Task: estimate the ML-r2SCAN+rVV10 result for CaSr5As4 (P21/c).
Answer: estimated band gap 1.18 eV